Approximate values from a learned model for possibly hypothetical materials (not calculations)

PrCd$_2$Bi$_2$ (P$\bar{3}$m1) by ML-r2SCAN+rVV10 => ħω_p (intraband, unscreened) 3.76 eV
Bi$_2$ScCu$_3$ (P4/mmm) by ML-r2SCAN => C$_{abs}$/V of a small sphere in water (400–700 nm) 12.5 μm²/μm³
YbY2AgCS3 (P63mc) by ML-r2SCAN => predicted minimum vertical gap between the valence and conduction bands 0.40 eV
Rb$_2$NiI$_5$ (I4mm) by ML-r2SCAN => T$_{MF}$ 218 K
Y$_2$Pt$_3$ZnGa$_4$ (P$\bar{4}$m2) by ML-r2SCAN => ρ × λ (worst axis) 33.1 ×10⁻¹⁶ Ω m²
CaTaRh (P4/nmm) by ML-r2SCAN => R at the reflectance dip 39.1 %
CaTa$_2$O$_5$ (P2$_1$/c) by ML-r2SCAN => electron DOS effective mass 2.52 m0
VCrCo$_4$ (C2/m) by ML-r2SCAN => reflectance at 550 nm 62.5 %
Ca4CePu3O12 (Im-3m) by ML-r2SCAN => separation of the two highest valence bands in the VBM spin channel 0.026 eV
Y$_4$GeSnAg (Cmcm) by ML-r2SCAN => density of states at the Fermi energy including spin-orbit interaction 0.572 per eV per atom
GaBi$_7$TeI$_8$O$_7$ (C2), T/K = 300 by ML-r2SCAN+rVV10 => C$_v$-weighted anharmonic phonon linewidth as % of frequency 4.59
LaCoPtSi (F$\bar{4}$3m) by ML-r2SCAN => mean sound speed 2.11 km/s
Ca$_5$Mg$_2$Zn$_3$Sn (P$\bar{6}$m2) by ML-r2SCAN => lowest plasmon energy ħω_pl 11.1 eV
NiAl(110) on TiO$_2$(100) (rutile structure) by ML-r2SCAN+rVV10 => vertical distance across the interface 1.69 Å
Sr$_2$Rh$_2$Ir (Immm) by ML-r2SCAN => hydrostatic bulk modulus 83 GPa
Sr$_3$BiAs (P2$_1$) by ML-r2SCAN + SOC => hole-band spin splitting 9.09 meV
TiCrAlC (P$\bar{3}$m1) by ML-r2SCAN => ε$_2$^inter(1 eV) 29.5
ZnInAsTe (R3m), Mg on In's site, in the growth that favours it most by ML-r2SCAN+rVV10 with HSE06 band edges (remark: further charges may be stable) => energy of formation for net charge -1 with the electron chemical potential at the VBM 1.06 eV
TiSnO$_4$ (Pnc2) by ML-HSE06 => predicted minimum vertical gap between the valence and conduction bands 4.26 eV
BaHf$_2$Pt$_9$ (P4/mmm) by ML-r2SCAN => ε$_2$^inter(2 eV) 30.3
Mo$_3$ZnPd$_4$ (Pmmm) by ML-r2SCAN => second-order elastic constant C$_{12}$ 145 GPa
Co9SmSi4 (#140) by ML-r2SCAN => hyperbolic window width 0.000 eV
cubic CdS(110) covered by monoclinic TaAs$_2$(100) by ML-r2SCAN+rVV10 with HSE06 band edges (remark: this method failed a lab check) => Schottky barrier to the valence band 1.90 eV
YZr$_3$Ir$_4$ (P4/mmm) by ML-r2SCAN => theoretical density 12.8 g/cm3